Approximate values from a learned model for known or invented materials (not calculations):

amorphous SiO$_{2}$/HfO$_{2}$ with a mixed-oxide dipole layer (75% Al, 25% Mo) by ML-r²SCAN (remark: a learned potential made the glass; this method failed a lab check; the HfO2 is largely crystalline) -> threshold voltage shift ΔV$_{th}$ 0.130 V
amorphous SiO$_{2}$/HfO$_{2}$ with a mixed-oxide dipole layer (50% Ge, 50% Nb) by ML-r²SCAN (remark: a learned potential made the glass; this method failed a lab check; the HfO2 is largely crystalline) -> threshold voltage shift ΔV$_{th}$ -0.155 V
amorphous SiO2/HfO2 with an oxide layer of 75% Th and 25% U by ML-r²SCAN (remark: a learned potential made the glass; this method failed a lab check; the HfO2 is largely crystalline) -> threshold voltage shift ΔV$_{th}$ -0.297 V
amorphous SiO2/HfO2 with an oxide layer of 75% Lu and 25% Ca by ML-r²SCAN (remark: a learned potential made the glass; this method failed a lab check; the HfO2 is largely crystalline) -> threshold voltage shift ΔV$_{th}$ -0.420 V
amorphous SiO$_{2}$/HfO$_{2}$ with a mixed-oxide dipole layer (75% Eu, 25% Y) by ML-r²SCAN (remark: a learned potential made the glass; this method failed a lab check; the HfO2 is largely crystalline) -> threshold voltage shift ΔV$_{th}$ -0.404 V
amorphous SiO2/HfO2 with an oxide layer of 50% Eu and 50% V by ML-r²SCAN (remark: a learned potential made the glass; this method failed a lab check; the HfO2 is largely crystalline) -> threshold voltage shift ΔV$_{th}$ -0.274 V
amorphous SiO$_{2}$/HfO$_{2}$ with a mixed-oxide dipole layer (75% Tb, 25% Nb) by ML-r²SCAN (remark: a learned potential made the glass; this method failed a lab check; the HfO2 is largely crystalline) -> threshold voltage shift ΔV$_{th}$ -0.285 V
amorphous SiO$_{2}$/HfO$_{2}$ with a mixed-oxide dipole layer (50% C, 50% La) by ML-r²SCAN (remark: a learned potential made the glass; this method failed a lab check; the HfO2 is largely crystalline) -> threshold voltage shift ΔV$_{th}$ -0.609 V